Machine-learning estimates (not calculations).

Calculations on Sn5PbS8 in No. 82 with ML-r²SCAN+rVV10 yield a cv at 298 K of 0.307 kJ/(kg K).

Calculations on TiGeO4 in No. 119 with ML-DFT-r2SCAN yield a cv at 298 K of 0.575 kJ/(kg K).

Calculations on TbMn2O5 in Pbam with ML-r²SCAN+U yield a cv at 298 K of 0.417 kJ/(kg K).

Calculations on K9Np3GeF31 in No. 2 with ML-DFT-r2SCAN yield a cv at 298 K of 0.547 kJ/(kg K).

With ML-DFT-r2SCAN, we obtain for SrZrSe4 in No. 141 a cv at 298 K of 0.292 kJ/(kg K).

Calculations on Tl2InSbSe4 in R-3m with ML-DFT-r2SCAN yield a cv at 298 K of 0.205 kJ/(kg K).

With ML-DFT-r2SCAN, we obtain for LaPdGa2 in No. 63 a cv at 298 K of 0.251 kJ/(kg K).

With ML-DFT-r2SCAN, we obtain for Nb3Sb2Rh5O20 in No. 2 a cv at 298 K of 0.403 kJ/(kg K).

Calculations on Ba4In2O2Po5 in No. 221 with ML-r²SCAN+rVV10 yield a cv at 298 K of 0.170 kJ/(kg K).

With ML-DFT-r2SCAN, we obtain for WAlSi in F-43m a cv at 298 K of 0.274 kJ/(kg K).

With ML-DFT-r2SCAN, we obtain for Cs6PtW3O7F14 in No. 47 a cv at 298 K of 0.328 kJ/(kg K).

With ML-r²SCAN+rVV10, we obtain for SrAuSb in No. 187 a cv at 298 K of 0.179 kJ/(kg K).

With ML-DFT-r2SCAN, we obtain for Ba5ZnN4 in No. 59 a cv at 298 K of 0.281 kJ/(kg K).

Calculations on Sr2Bi2O2Te3 in No. 12 with ML-r²SCAN+rVV10 yield a cv at 298 K of 0.207 kJ/(kg K).

With ML-DFT-r2SCAN, we obtain for Se3Sn in Pm-3m a cv at 298 K of 0.272 kJ/(kg K).

Calculations on NiPtSiO6 in P-31c with ML-r²SCAN+U yield a cv at 298 K of 0.409 kJ/(kg K).

With ML-DFT-r2SCAN, we obtain for Sr2Mn2O2TeSe in No. 156 a cv at 298 K of 0.349 kJ/(kg K).

With ML-DFT-r2SCAN, we obtain for TlGa3(SO3)2F6 in No. 186 a cv at 298 K of 0.486 kJ/(kg K).

With ML-r²SCAN+rVV10, we obtain for CoOF in No. 2 a cv at 298 K of 0.629 kJ/(kg K).

Calculations on NaLi2LaAs2 in No. 164 with ML-DFT-r2SCAN yield a cv at 298 K of 0.420 kJ/(kg K).

Calculations on Ba2NbFeCu4Bi2O14 in No. 2 with ML-DFT-r2SCAN yield a cv at 298 K of 0.374 kJ/(kg K).

With ML-DFT-r2SCAN, we obtain for Tl3Ta4O12 in No. 166 a cv at 298 K of 0.250 kJ/(kg K).

With ML-DFT-r2SCAN, we obtain for Ag2TeCO5 in No. 5 a cv at 298 K of 0.378 kJ/(kg K).

With ML-DFT-r2SCAN, we obtain for Ba9Sr6Ca5O20 in No. 2 a cv at 298 K of 0.395 kJ/(kg K).